Surrogate-model predictions

With ML-r²SCAN+rVV10, we obtain for a CaAg(010)/SrMg$_{2}$Sb$_{2}$(10-11) stack (remark: this method failed a lab check: work of separation) an ideal work of separation of 0.92 J/m². With ML-r²SCAN+rVV10, we obtain for a copper(111)/strontium nitride bromide (0001) stack (remark: this method failed a lab check: work of separation) an ideal work of separation of 0.4 J/m². Calculations on a TiRu(110)/SiGe(110) stack with ML-r²SCAN+rVV10 (remark: this method failed a lab check: work of separation) yield an ideal work of separation of 3.72 J/m². With ML-r²SCAN+rVV10, we obtain for C2/m CuAl(11-2) on Fd-3m PrMg2(110) an ideal work of separation of 2.73 J/m².